The numbers that follow are not calculations or measurements: all are machine-learned estimates of what the specified method would give. Some random noise has been added.

For a system consisting of the nearest-neighbour pair of an interstitial Hf atom and an extra Li atom between lattice sites in SiGe (F-43m), the ML-predicted HSE06 binding energy (neutral pair relative to its separate neutral parts, positive if bound) is 0.34 eV.
For reference, the ML-predicted HSE06 total neutral-cluster binding energy for a monovacancy with two Ge substituted in its first shell in Si (Fd-3m) is about 0.8 eV.
At the ML-predicted HSE06 level, the incremental binding energy (separate cluster and interstitial minus the combined complex, all neutral) for the defect in Si (Fd-3m) made by adding the B interstitial to the dopant-decorated vacancy AsV is 7.01 eV.
The predicted interstitial trapping energy (energy before capture minus energy after, neutral charge states throughout) for interstitial F added to a vacancy with four Sb on neighbouring lattice sites in Ge, using ML-predicted HSE06, is 0.9 eV.
Note that the ML-predicted HSE06 complex binding energy (sum of the two neutral formation energies minus that of the neutral pair) for one Li atom in place of a host Ge atom and Nb substituting for Si side by side in SiGe is 3.6 eV.
Property: neutral-pair binding energy (positive when the pair is more stable than its separate neutral parts); system: SiGe, ordered as zinc blende (the real alloy is random) with La substituting for Ge sitting right next to the Ba_Ge substitutional defect; ML-predicted HSE06 value: about 1.2 eV.
Within ML-predicted HSE06, the interstitial trapping energy (energy before capture minus energy after, neutral charge states throughout) for a complex of one vacancy and two Ga on adjoining lattice sites in Si with one Ru atom in an interstitial position attached comes to 3.0 eV.
The ML-predicted HSE06 data give the total binding energy (fully separated minus clustered, neutral charge states throughout) for a vacancy decorated with one N and one Be on adjacent substitutional sites in germanium as 2.2 eV.
